Surrogate-model predictions

ML-predicted r²SCAN+rVV10 predicts that VIr$_{3}$ (111)/Ag$_{3}$Sn (100) has a separation work of 2.83 J m⁻².

ML-predicted r²SCAN+rVV10 gives lanthanum copper oxysulfide (001)/indium phosphide (110) a separation work of 1.1 J m⁻².

ML-predicted r²SCAN+rVV10 gives lanthanum copper oxyselenide (100)/antimony selenide (101) a separation work of 0.55 J m⁻².

ML-predicted r²SCAN+rVV10 predicts that tungsten carbide (10-10)/Co$_{2}$MnGe (111) has a separation work of 4.82 J m⁻².

ML-predicted r²SCAN+rVV10 gives LuMg (100)/CaZnF$_{4}$ (101) (remark: this method failed a lab check: work of separation) a separation work of 2.89 J m⁻².

ML-predicted r²SCAN+rVV10 predicts that Sr(111) on OsO2(110) (rutile structure) (remark: this method has passed no lab check, and failed one on pairs that react) has an ideal work of separation (W$_{sep}$) of 2.94 J m⁻².

ML-predicted r²SCAN+rVV10 gives indium (101)/barium selenide (100) (remark: this method failed a lab check: work of separation) a separation work of 0.54 J m⁻².

ML-predicted r²SCAN+rVV10 predicts that platinum (100)/hafnium carbide (100) has a separation work of 4.01 J m⁻².

ML-predicted r²SCAN+rVV10 gives nickel monoboride (010)/TiAlN$_{2}$ (001) [rock salt (100)] a separation work of 3.58 J m⁻².

ML-predicted r²SCAN+rVV10 predicts that zinc germanium phosphide (101)/cadmium fluoride (110) has a separation work of 1.04 J m⁻².

ML-predicted r²SCAN+rVV10 predicts that Im-3m Li(111) on P63/mmc Sr(10-11) has a separation work of 0.83 J m⁻².

ML-predicted r²SCAN+rVV10 predicts that magnesium dititanate (110)/Ba$_{2}$OTe (001) has a separation work of 0.79 J m⁻².